Machine-learning estimates, not calculations

formula  space group  case  functional  remark  result
α-quartz SiO2  P3221  nearest-neighbour pair of the Si monovacancy and substitutional C on the O site  ML-estimated HSE06  -  complex binding energy, C_O(0) + v_Si(0) → C_O–v_Si(0) 6.77 eV
monoclinic HfO2  -  complex of B on the Hf site and C replacing an O atom  surrogate HSE06  shallow levels aren't counted  thermodynamic +1/-3 level above the valence band 3.73 eV
ZnTe  F-43m  interstitially diffusing Mn carrying total charge +2, zinc-blende  surrogate HSE06  -  kinetic barrier to long-range diffusion 0.66 eV
4H-SiC  P63mc  vanadium–vacancy pair moving on the carbon sublattice, singly positive  ML-hybrid DFT (HSE06)  -  migration barrier 5.17 eV